* C<sub>6</sub>H<sub>16</sub>Cl<sub>4</sub>CoN<sub>2</sub> in P4mm, no. 99: ML-r2SCAN+rVV10 estimated smallest direct band-gap energy E<sub>g</sub>,dir 1.63 eV
* Zr<sub>8</sub>Nb<sub>3</sub>SbO<sub>26</sub> in I-42d, no. 122: ML-hybrid DFT (HSE06) estimated smallest direct band-gap energy E<sub>g</sub>,dir 4.88 eV
* Fr3KZn2Br8 in P-3m1: ML-r2SCAN+rVV10 estimated smallest direct band-gap energy E<sub>g</sub>,dir 4.22 eV
* Mg<sub>3</sub>MnVO<sub>5</sub> in Cm, no. 8: ML-r2SCAN+U estimated smallest direct band-gap energy E<sub>g</sub>,dir 2.34 eV
* Ba2AgV3O10 in P4/mmm: ML-hybrid DFT (HSE06) estimated smallest direct band-gap energy E<sub>g</sub>,dir 3.69 eV
* Na<sub>2</sub>PdSe<sub>2</sub> in Cmc2<sub>1</sub>, no. 36: ML-HSE06+D3 estimated smallest direct band-gap energy E<sub>g</sub>,dir 2.17 eV
* Rb2WBr4F2 in C2/m: ML-r2SCAN+U+rVV10 estimated smallest direct band-gap energy E<sub>g</sub>,dir 1.81 eV
* CuPdSc2O5 in P-6m2: ML-r2SCANh estimated smallest direct band-gap energy E<sub>g</sub>,dir 2.03 eV
* HgCd3As2Br2 in P63/mmc: ML-r2SCAN+rVV10 estimated smallest direct band-gap energy E<sub>g</sub>,dir 1.02 eV
* LiFe<sub>3</sub>Cr<sub>3</sub>O<sub>12</sub> in P1, no. 1: ML-r2SCAN+U estimated smallest direct band-gap energy E<sub>g</sub>,dir 0.57 eV
* CaZnF<sub>4</sub> in I4<sub>1</sub>/amd, no. 141: ML-DFT (r2SCAN) estimated smallest direct band-gap energy E<sub>g</sub>,dir 5.81 eV
* PbTcCl<sub>6</sub> in C2/m, no. 12: ML-hybrid DFT (HSE06) estimated smallest direct band-gap energy E<sub>g</sub>,dir 2.83 eV
* CsRbCdF<sub>4</sub> in P-1, no. 2: ML-hybrid DFT (HSE06) estimated smallest direct band-gap energy E<sub>g</sub>,dir 6.29 eV
* ZnGa2SnAs4 in I-42m: ML-hybrid DFT (HSE06) estimated smallest direct band-gap energy E<sub>g</sub>,dir 0.96 eV
* TiO(VO<sub>3</sub>)<sub>2</sub> in Cmc2<sub>1</sub>, no. 36: ML-r2SCAN+U+rVV10 estimated smallest direct band-gap energy E<sub>g</sub>,dir 2.32 eV
* Zn<sub>3</sub>S<sub>2</sub>Se in P1, no. 1: ML-r2SCAN+rVV10 estimated smallest direct band-gap energy E<sub>g</sub>,dir 2.36 eV
* Cs<sub>2</sub>TiP<sub>2</sub> in Ibam, no. 72: ML-r2SCAN+rVV10 estimated smallest direct band-gap energy E<sub>g</sub>,dir 0.70 eV
* NbCl5 in P21/c: ML-hybrid DFT (HSE06) estimated smallest direct band-gap energy E<sub>g</sub>,dir 3.44 eV
* KBaTe<sub>2</sub> in R-3m, no. 166: ML-DFT (r2SCAN) estimated smallest direct band-gap energy E<sub>g</sub>,dir 1.23 eV
* Th4H6CuN6Na2O4 in P2/c: ML-r2SCAN+rVV10 estimated smallest direct band-gap energy E<sub>g</sub>,dir 1.70 eV
* Y<sub>2</sub>VAsO<sub>8</sub> in Pbca, no. 61: ML-DFT (r2SCAN) estimated smallest direct band-gap energy E<sub>g</sub>,dir 3.32 eV
* Ba<sub>2</sub>MgTe<sub>2</sub>F<sub>2</sub> in P-4m2, no. 115: ML-hybrid DFT (HSE06) estimated smallest direct band-gap energy E<sub>g</sub>,dir 3.25 eV
* La<sub>2</sub>CuInSe<sub>5</sub> in Pnma, no. 62: ML-hybrid DFT (HSE06) estimated smallest direct band-gap energy E<sub>g</sub>,dir 1.37 eV
* SrY2SnO6 in R-3: ML-DFT (r2SCAN) estimated smallest direct band-gap energy E<sub>g</sub>,dir 4.51 eV
* Rb2Ca6O7 in P42/mnm: ML-hybrid DFT (HSE06) estimated smallest direct band-gap energy E<sub>g</sub>,dir 4.35 eV
* Cs<sub>2</sub>SrCdN<sub>2</sub> in P-4m2, no. 115: ML-r2SCAN+rVV10 estimated smallest direct band-gap energy E<sub>g</sub>,dir 0.90 eV
* Al<sub>7</sub>GaTe<sub>3</sub>P<sub>6</sub> in P3m1, no. 156: ML-hybrid DFT (HSE06) estimated smallest direct band-gap energy E<sub>g</sub>,dir 1.31 eV
* Fr<sub>3</sub>GeH<sub>3</sub>S<sub>2</sub> in I4cm, no. 108: ML-HSEsol estimated smallest direct band-gap energy E<sub>g</sub>,dir 3.69 eV
* CaMg<sub>2</sub>Al<sub>2</sub>N<sub>4</sub> in Cm, no. 8: ML-r2SCANh estimated smallest direct band-gap energy E<sub>g</sub>,dir 3.81 eV
* La3MgIr3O7F6 in P4/mmm: ML-r2SCAN+U estimated smallest direct band-gap energy E<sub>g</sub>,dir 1.47 eV
* C<sub>16</sub>H<sub>11</sub>S<sub>3</sub>O<sub>2</sub> in P-1, no. 2: ML-hybrid DFT (HSE06) estimated smallest direct band-gap energy E<sub>g</sub>,dir 1.24 eV
* AgMgAlTe<sub>3</sub> in Cm, no. 8: ML-hybrid DFT (HSE06) estimated smallest direct band-gap energy E<sub>g</sub>,dir 1.73 eV